Machine-learning estimates, not calculations

Q: What does ML-predicted HSE06 give for Zr on Ge's site next to Zr on Ge's site in α-quartz GeO2 in P3121 (remark: shallow levels aren't counted)?
A: The transition level above valence band (+1/0) is 0.64 eV.

Q: What does ML-predicted HSE06 give for O-vacancy-assisted migration of O-site Cl in yttrium oxide (Y2O3) in Ia-3 (bixbyite, +1 charge state)?
A: The migration barrier is 2.78 eV.

Task: estimate the estimated HSE06 result for Ca on In's site next to Ti on In's site in bixbyite In2O3 in Ia-3.
Answer: binding energy (positive if they attract) (Ca_In(+1) + Ti_In(+1) → Ca_In–Ti_In(+2)) 0.08 eV

Task: estimate the estimated HSE06 result for a pair made of P at the Ga position and a Cu interstitial defect in zincblende gallium arsenide in F-43m.
Answer: binding energy (positive if they attract) (between neutral defects) 0.74 eV

Task: estimate the surrogate HSE06 result for interstitial Fe next to interstitial H in diamond cubic Si in Fd-3m (remark: shallow levels aren't counted).
Answer: transition level below conduction band (+1/0) 1.09 eV

Task: estimate the surrogate HSE06 result for a pair made of Bi at the Si position and S at the Si position in zincblende Si0.5Ge0.5 in F-43m (ordered alloy structure).
Answer: binding energy (positive if they attract) (between neutral defects) 0.5 eV

Task: estimate the surrogate HSE06 result for Br on P's site next to a vacancy of P in zinc-blende GaP in F-43m.
Answer: binding energy (positive if they attract) (Br_P(+2) + v_P(+1) → Br_P–v_P(+3)) -0.27 eV

Task: estimate the ML-estimated HSE06 result for a pair made of Si at the W position and Y at the W position in 2H-tungsten disulfide (remark: shallow levels aren't counted).
Answer: transition level above valence band (-1/-2) 0.77 eV

Task: estimate the ML-predicted HSE06 result for Mo on Al's site next to Re on Al's site in wurtzite AlN in P63mc.
Answer: binding energy (positive if they attract) (Mo_Al(+3) + Re_Al(+2) → Mo_Al–Re_Al(+5)) -2.69 eV

Task: estimate the surrogate HSE06 result for Sr on Ga's site next to interstitial Cl in wurtzite GaN in P63mc.
Answer: binding energy (positive if they attract) (Sr_Ga(-1) + Cl_i(0) → Sr_Ga–Cl_i(-1)) 0.6 eV

Q: What does ML-HSE06 give for a pair made of Li at the Al position and Sr at the Al position in α-alumina in R-3c?
A: The binding energy (positive if they attract) (between neutral defects) is 1.97 eV.

Q: What does ML-estimated HSE06 give for a pair made of Sn at the Ga position and a C interstitial defect in monoclinic gallium oxide (remark: shallow levels aren't counted)?
A: The transition level above valence band (+3/+2) is 2.06 eV.